TiIr5Si (P4/mmm) was studied in ML-r2SCAN meta-GGA, where its ΔE_f equals -0.64 eV/atom.
Within ML-r2SCAN meta-GGA, Ba3CaPt2O9 (P-3m1) is found to have a ΔE_f of -2.02 eV/atom.